Within ML-r2SCAN, quasi-harmonic to first order, Cu3Li2 in P-3m1 is found to have a direction-averaged linear expansion coefficient αL(300 K) computed with the r2SCAN functional of 23.9 ppm/K.
Within ML-r2SCAN+U, InGaH3F3 in C2 is found to have a hole effective mass mh* of 1.79 mₑ.
Sc13Hf15O29 in P1 was studied in ML-r2SCAN+rVV10, where its bulk modulus B0 equals 186 GPa.
Within ML-r2SCAN+rVV10, Fd-3m YNi2(111) on P63/mmc Ru(0001) (remark: this method failed a lab check) is found to have a W_sep of 3.90 J m-2.
Rb2Mg3H8 in R-3m was studied in ML-HSE, where its estimated bandgap energy equals 4.11 eV.
Within ML-HSE06+D3, Fe6W7(PO4)6Te14 in P3 is found to have an estimated bandgap energy of 1.04 eV.
Within ML-HSE06 on a learned potential's paths, mercury interstitial migration in Sr2HgS3 in Pnma (ion charge: 2, path: the easiest) is found to have an E_mig of 0.40 eV.
Within ML-r2SCAN+rVV10, antimony(0001) bonded to Al-terminated Ti2AlC(0001) (remark: this method failed a lab check) is found to have a W_sep of 0.81 J m-2.
the SrxCa1−xSnO3 (x = 0.5)/AgTaxSb1−xO3 (x = 0.25) heterojunction, strained to SrTiO3 (001) was studied in an ML model of a dielectric-dependent hybrid with spin–orbit coupling (remark: this method failed a lab check), where its valence-band edge of the first layer above that of the second layer equals -1.17 eV.
Within ML-r2SCAN+rVV10 with HSE06 band edges, a titanium(0001) contact to ML α-In2Se3 (octahedral indium down) (remark: this method failed a lab check) is found to have an Ec − EF at the interface of 0.45 eV.
La3Zn2Ta in Cmmm was studied in ML-r²SCAN, where its estimated bandgap energy equals 0.00 eV.
Lu2Ti2O7 (lutetium titanate) in P42/m was studied in ML-r²SCAN, where its mean linear CTE at 300 K equals 7.4 ppm/K.
A substitutional nitrogen impurity at the sulfur site in RuPS in P21/c was studied in ML-HSE (remark: further charges may be stable), where its (-1/0) acceptor level above the valence band equals 0.48 eV.
Within ML-HSE06 with spin–orbit coupling, the InxGa1−xAs (x = 0.875)/InxAl1−xSb (x = 0.0625) heterojunction, strained to InAs (001) (remark: this method failed a lab check) is found to have a conduction-band edge of the second layer above that of the first layer of 1.36 eV.
Within ML-r2SCAN+rVV10, a (11-1)-oriented surface of NaPrSnTeSe2 in Cc is found to have a specific surface energy of 0.45 J m-2.
Within ML-r²SCAN, the interface between crystalline AlOs and a-HfO2, interfacial oxygen 2 nm⁻² (remark: a learned potential made the glass) is found to have an unrelaxed work of separation of 2.91 J m-2.
Within ML-PBEsol with spin–orbit coupling, Ni26Zn8N9 in Amm2 is found to have a bulk resistivity at room temperature of 80 μΩ·cm.
Within ML-r²SCAN, a (210)-oriented surface of CdGeN2 (cadmium germanium nitride) in Pna21 is found to have a specific surface energy of 1.62 J m-2.
BaNiScS3 in P-1 was studied in ML-r2SCAN+rVV10, where its hole effective mass mh* equals 2.32 mₑ.
Ca6Ga3Co9Ag5P in C2/m was studied in ML-r²SCAN, where its Drude plasma energy ħΩ_p equals 2.44 eV.
amorphous Fe85Al6Ta9 was studied in ML-r²SCAN (remark: a learned potential made the glass), where its E_form equals 0.10 eV/atom.
Within ML-r2SCAN+rVV10, ThNi2(10-10) [P6/mmm]/barium orthostannate (001) [I4/mmm] (remark: this method failed a lab check) is found to have a W_sep of 1.50 J m-2.
cadmium cyanamide (11-20) [R-3m] on a strontium disulfide (100) [I4/mcm] substrate was studied in ML-r2SCAN+rVV10 with HSE06 band edges, where its valence-band edge of the film above that of the substrate equals -1.14 eV.
Within ML-r2SCAN+rVV10, non-crystalline Ge11Si17Te43Se29 (remark: a learned potential made the glass) is found to have a volumetric mass density of 4.44 g/cc.